Estimates for ideal, clean interfaces

{"compound": "cubic TiC (100)/bcc V (110) interface", "method": "surrogate r2SCAN+rVV10", "work of separation W_sep [J/m^2]": 4.39}
{"compound": "P6/mmm AlB2(0001) on I-42d MgSiAs2(100)", "method": "surrogate r2SCAN+rVV10", "remark": "this method failed a lab check: work of separation", "work of separation W_sep [J/m^2]": 1.38}
{"compound": "tetragonal Rb2HgO2 (001)/tetragonal Sr3Ti2O7 (001) interface", "method": "surrogate r2SCAN+rVV10", "work of separation W_sep [J/m^2]": 0.66}
{"compound": "fcc Cu (111)/cubic HoTl (100) interface", "method": "surrogate r2SCAN+rVV10", "work of separation W_sep [J/m^2]": 2.84}
{"compound": "monazite-type LaPO4 (001)–Ba (110) interface", "method": "surrogate r2SCAN+rVV10", "remark": "this method failed a lab check: a work of adhesion's change between two substrates", "work of separation W_sep [J/m^2]": 0.84}
{"compound": "CsCl-type HoHg (110)/cubic Si (100) interface", "method": "surrogate r2SCAN+rVV10", "remark": "this method failed a lab check: work of separation", "work of separation W_sep [J/m^2]": 2.35}
{"compound": "tetragonal Hf3Ge2 (111)/orthorhombic BaH2 (100) interface", "method": "surrogate r2SCAN+rVV10", "remark": "this method failed a lab check: work of separation", "work of separation W_sep [J/m^2]": 1.68}
{"compound": "P-3m1 SrZn2P2(10-11) on P4/nmm PrOI(001)", "method": "surrogate r2SCAN+rVV10", "work of separation W_sep [J/m^2]": 0.24}